Machine-learning estimates, not calculations

Within surrogate HSE06, Cu on Zr's site next to Na on Zr's site in monoclinic ZrO2 [P21/c] is found to have an association energy (positive if bound) for Cu_Zr (q = -1) + Na_Zr (q = -1) → (Cu_Zr–Na_Zr) (q = -2) of 1.07 eV.
Within ML-predicted HSE06, Na_Hf–Y_Hf in monoclinic hafnium oxide is found to have an association energy (positive if bound) for Na_Hf (q = -3) + Y_Hf (q = -1) → (Na_Hf–Y_Hf) (q = -4) of -0.56 eV.